Machine-learning estimates, not calculations

P4/mmm NbIr(110)/P6_3/mmc MoS2(0001) / ML-predicted r²SCAN+rVV10 (remark: this method failed a lab check: work of separation) / work of separation: 1.83 J/m²
P4/mmm TiAl(110)/P2_1/c La2Si2O7(001) / ML-predicted r²SCAN+rVV10 (remark: this method failed a lab check: work of separation) / work of separation: 1.32 J/m²
Fm-3m Co2MnGa(111)/Pnma BaCu2Se2(100) / ML-predicted r²SCAN+rVV10 (remark: this method failed a lab check: work of separation) / work of separation: 2.68 J/m²
Sn(100)–B-terminated TaB2(0001) interface / ML-predicted r²SCAN+rVV10 (remark: this method has passed no lab check, and failed one on pairs that react) / work of separation: 1.45 J/m²
Fd-3m LiGa(100)/P4_2/ncm AuBr(001) / ML-predicted r²SCAN+rVV10 (remark: this method failed a lab check: work of separation) / work of separation: 0.41 J/m²
Fm-3m Au(100)/Fm-3m LaMg3(110) / ML-predicted r²SCAN+rVV10 / work of separation: 3.14 J/m²
P4/mmm NbIr(110)/Cmce Ba2PdF6(100) / ML-predicted r²SCAN+rVV10 (remark: this method failed a lab check: work of separation) / work of separation: 1.76 J/m²
Cmcm ZrSi2(021) on R-3m PtCoO2(0001) / ML-predicted r²SCAN+rVV10 / work of separation: 5.87 J/m²
Fm-3m Fe3Al(110)/Pmmn TaNi3(010) / ML-predicted r²SCAN+rVV10 / work of separation: 4.39 J/m²
P6_322 Ni3N(0001)/P3_121 BeF2(10-11) / ML-predicted r²SCAN+rVV10 (remark: this method failed a lab check: work of separation) / work of separation: 0.71 J/m²
F-43m NbFeSb(100)/Pbam PbZrO3(001) / ML-predicted r²SCAN+rVV10 / work of separation: 1.59 J/m²
R-3c Ni3C(10-14)/P6_3/mmc TiSe(10-10) / ML-predicted r²SCAN+rVV10 / work of separation: 2.49 J/m²
Li(110)–VB(101) interface / ML-predicted r²SCAN+rVV10 (remark: this method has passed no lab check, and failed one on pairs that react) / work of separation: 2.34 J/m²
Pmmn RuB2(110)/P6/mmm MgB2(0001) / ML-predicted r²SCAN+rVV10 / work of separation: 4.48 J/m²
Fm-3m Au(111) on I4/mcm SrS2(100) / ML-predicted r²SCAN+rVV10 (remark: this method failed a lab check: work of separation) / work of separation: 1.09 J/m²
NiAl(110)–W-terminated WC(0001) interface / ML-predicted r²SCAN+rVV10 (remark: this method has passed no lab check, and failed one on pairs that react) / work of separation: 4.41 J/m²